Surrogate-model predictions

At the estimated HSE06 level, Nb on Hf's site next to interstitial Mn in polar orthorhombic HfO2 shows a binding energy of the complex formed via Nb_Hf(-3) + Mn_i(-3) → Nb_Hf–Mn_i(-6) of 0.14 eV. According to estimated r2SCAN, Mo(i)(+1) in Al2O3 (R-3c) (corundum) has a migration energy of 2.99 eV. According to surrogate HSE06, a complex of aluminum replacing a hafnium atom and strontium at a zirconium site in HfZrO4 (Pc) (an ordered alloy) has a binding energy of the pair in charge state -1 of 1.36 eV. According to ML-predicted HSE06, the +2 state of vacancy-assisted As on Si sites (with V_Si) in SiC (3C) has a kinetic barrier to long-range diffusion of 6.53 eV.